Approximate values from a learned model for materials that may not exist (not simulated directly):

Within ML-r²SCAN+rVV10, Ag(001)/valentinite-structured Sb<sub>2</sub>O<sub>3</sub>(100) (remark: this method failed a lab check) is found to have a W<sub>sep</sub> of 0.38 J/m^2.

Sn(100)/molybdenum disilicide-structured WSi<sub>2</sub>(110) was studied in ML-r²SCAN+rVV10 (remark: this method failed a lab check), where its W<sub>sep</sub> equals 1.83 J/m^2.

Os(0001)/SiO<sub>2</sub>(100) (rutile type) was studied in ML-r²SCAN+rVV10 (remark: this method failed a lab check), where its W<sub>sep</sub> equals 0.45 J/m^2.

W(110)/FeB-structured HfSi(210) was studied in ML-r²SCAN+rVV10 (remark: this method failed a lab check), where its W<sub>sep</sub> equals 4.26 J/m^2.